However they are worded, all statements below give machine-learned estimates of the named method's results, not calculations or measurements. Some random noise has been added.

Property: relaxed separation energy per unit area; system: the Bi(0001)/β-gallia-structured Ga$_2$O$_3$(100) interface after the addition of 9.5 atoms of H per square nanometre (remark: not checked against measurements); estimated r2SCAN value: 0.1 J m-2.
In the estimated r²SCAN+rVV10 description of the Cd(0001)-on-baddeleyite-structured ZrO$_2$(111) interface carrying 7.4 atoms of Zr per square nanometre (remark: this method failed a lab check: a work of adhesion's change between two substrates), the work of separation after relaxation is 2.23 J m-2.
In estimated r2SCAN, the work of adhesion (energy per area to part the interface into relaxed surfaces, leaving the impurity where the energy is lower) associated with α-cristobalite-structured SiO$_2$(111) covered first with H at a coverage of 0.33 ML and then with Ag(111) (remark: not checked against measurements) is about 0.29 J m-2.
Question: For the Pb(001)/TiO2-terminated SrTiO$_3$(001) junction incorporating 1.3e15 B atoms per square centimetre (remark: not checked against measurements), what is the relaxed separation work (lower of the values for leaving the impurity on the film or on the substrate) in estimated r2SCAN? Answer: 1.2 J m-2.
Note on the Mo(110)/Nb$_2$O$_5$(111) interface with 13.9 S atoms per square nanometre (remark: not checked against measurements): interfacial work of separation with estimated r2SCAN is 0.1 J m-2.
For the work of separation (relaxed, with the impurity staying on whichever surface gives the lower energy) for Pb(001) in contact with Ti$_2$N(111) across an interface containing F at 1.25 monolayer coverage (remark: this method has passed no lab check, and failed one on pairs that react), the estimated r²SCAN+rVV10 value is about 0.53 J m-2.
The entry for Pd$_2$Si(11$\bar{2}$1) coated with Ir(111), with 1.9e14 atoms/cm² of Al at the boundary (remark: this method has passed no lab check, and failed one on pairs that react) records the estimated r²SCAN+rVV10 film-substrate work of separation (including relaxation, with the impurity remaining on the surface where it is more stable) as 3.7 J m-2.
If you need the work of separation (relaxed, with the impurity staying on whichever surface gives the lower energy) for Mo(110) bonded to tetragonal zirconia-structured HfO$_2$(101) with Ti at a dose of 1.2e15 cm^-2 in between (remark: not checked against measurements), estimated r2SCAN gives 2.35 J m-2.
For Ta-terminated Ta$_2$B(001) covered first with B at an areal density of 3.0 nm^-2 and then with Ag(001) (remark: not checked against measurements), the work of separation at the estimated r2SCAN level of theory is 2.7 J m-2.
The short answer is that the estimated r²SCAN+rVV10 work of separation after relaxation for Ta(110) bonded to Ti-terminated Ti$_2$AlN(0001) with 9.2e14 S atoms per square centimetre in between (remark: this method has passed no lab check, and failed one on pairs that react) is about 2.4 J m-2.
For a system consisting of the interface between Rh(111) and Ti-terminated Ti$_3$SiC$_2$(0001) containing an amount of N equivalent to 0.56 ML (remark: this method has passed no lab check, and failed one on pairs that react), the estimated r²SCAN+rVV10 relaxed separation energy per unit area is 3.1 J m-2.
The work of separation that estimated r2SCAN assigns to Au(001) on ScB$_2$(10$\bar{1}$1) with 11.5 atoms of F per square nanometre between them (remark: not checked against measurements) is about 0.3 J m-2.
If you need the relaxed work of separation (impurity left on the energetically preferred surface) for B-terminated MgB$_2$(10$\bar{1}$4) covered first with Ti impurities at 1.9e14 cm⁻² and then with Cu(111) (remark: this method has passed no lab check, and failed one on pairs that react), estimated r²SCAN+rVV10 gives about 2.1 J m-2.
For Co(0001) bonded to Ta$_3$N$_5$(011) with 1.2e15 B atoms per square centimetre in between (remark: not checked against measurements), we find the estimated r2SCAN relaxed work of separation (cost per unit area of detaching the film, with the impurity on the more favourable face) to be 2.5 J m-2.
For a film of In(101) on corundum-structured Al$_2$O$_3$(0001) with N at 8.9 atoms per nm² at the interface (remark: not checked against measurements), estimated r2SCAN gives the relaxed adhesion energy (work per area to split the interface, minimized over which surface keeps the impurity) as 0.9 J m-2.
Estimated r²SCAN+rVV10 relaxed adhesion energy (work per area to split the interface, minimized over which surface keeps the impurity) for Cu(111) in contact with LaGaO$_3$(100) across an interface containing Si at 9.4 atoms per nm² (remark: this method failed a lab check: a work of adhesion's change between two substrates): about 1.6 J m-2.
The value we adopt for the estimated r²SCAN+rVV10 work of separation after relaxation of Ru(0001)/PdCoO$_2$(01$\bar{1}$2) with B at a dose of 4.4e14 cm^-2 between film and substrate (remark: this method has passed no lab check, and failed one on pairs that react) is 3.0 J m-2.
Result for an interface holding S at a coverage of 0.40 ML between Co(0001) and Ta$_2$O$_5$(100) (remark: this method failed a lab check: a work of adhesion's change between two substrates), estimated r²SCAN+rVV10 level, separation energy per unit area (after relaxation, impurity kept on the side that minimizes the energy): about 0.5 J m-2.
